# A fitted model's guesses for real and hypothetical materials (not simulated directly)

[ML-DFT-r2SCAN] trigonal N3 Na1 Zr2 in No. 164: modulus of elasticity in shear = 88 GPa
[ML-DFT-r2SCAN] triclinic Na1 O6 V1 W1(101) surface in No. 2: ionization energy = 7.8 eV
[ML-DFT-r2SCAN] monoclinic N1 Ni2 Sc6 in No. 14: estimated band-gap energy = 0.0 eV
[ML-DFT-HSE06] amorphous (SiO2)0.418(MgO)0.316(Al2O3)0.139(Ta2O5)0.127 (remark: a learned potential made the glass): estimated bandgap energy with band tails included = 5.2 eV
[ML-HSE06+SOC] InP/In0.6875Ga0.3125As0.4375Sb0.5625 heterojunction (substrate: GaSb(001)) (remark: this method failed a lab check): conduction band step from the first layer to the second layer = -0.1 eV
[ML-DFT-r2SCAN] tetragonal Hg4 Pd1 Pt3 in No. 123, neutral vacancy on the Hg sublattice, Hg-rich conditions: formation enthalpy = 0.8 eV
[ML-RPBE] orthorhombic Ag4 Ga4 Sb3(121) surface in No. 71: energy of hydrogen adsorption with the revised Perdew–Burke–Ernzerhof (RPBE) functional = 0.3 eV
[ML-r²SCAN+rVV10] hexagonal At1 Cl1 H1 Y1 in No. 186: CBM effective mass = 1.3 m0